Machine-learning estimates, not calculations

- niobium-tin(100) [Pm3̄n]/trivanadium silicide (100) [Pm3̄n]: ML-estimated r2SCAN+rVV10 ideal work of separation (W_sep) 4.09 J m⁻²